{"formula": "Sr₄Li₂TaFe₄O₁₃", "sg": "C222₁, orthorhombic", "xc": "ML-r2SCAN+U and HSE06", "static dielectric constant κ": 27.1}
{"formula": "Rb₂CeUTe₄", "sg": "P2/m, monoclinic", "xc": "ML-r2SCAN+rVV10 and PBEsol+U", "static dielectric constant κ": 12.7}
{"formula": "SrGeV₂O₈", "sg": "P3̄, trigonal", "xc": "ML-r2SCAN, with HSE06's ε∞", "static dielectric constant κ": 12.0}
{"formula": "Ba₇Mn(AlO₃)₆", "sg": "R3̄, rhombohedral", "xc": "ML-r2SCAN+U and HSE06", "static dielectric constant κ": 12.8}
{"formula": "Ba₂FeCrO₅", "sg": "Ima2, orthorhombic", "xc": "ML-r2SCAN+U and HSE06", "static dielectric constant κ": 17.1}
{"formula": "Ca₂NiTiO₅", "sg": "P2₁/m, monoclinic", "xc": "ML-DFT-r2SCAN", "static dielectric constant κ": 30.0}
{"formula": "ordered Ba₀.₅Sr₀.₅Ge₄O₉", "sg": "R3̄c, rhombohedral", "xc": "ML-DFT-r2SCAN", "static dielectric constant κ": 10.9}
{"formula": "Zn4BeS5", "sg": "I-4m2", "xc": "ML-DFT-r2SCAN", "static dielectric constant κ": 8.5}
{"formula": "Ba₂CaCuIn₂F₁₄", "sg": "C2/c, monoclinic", "xc": "ML-r2SCAN and HSE06", "static dielectric constant κ": 9.4}
{"formula": "SrHoAgSe₂S", "sg": "Cmcm, orthorhombic", "xc": "ML-r2SCAN and r2SCAN+rVV10", "static dielectric constant κ": 15.6}
{"formula": "LaBi₂O₄Cl", "sg": "P2₁/c, monoclinic", "xc": "ML-DFT-r2SCAN", "static dielectric constant κ": 29.2}
{"formula": "Ba2Li4VInN5", "sg": "C2/m", "xc": "ML-DFT-r2SCAN", "static dielectric constant κ": 18.5}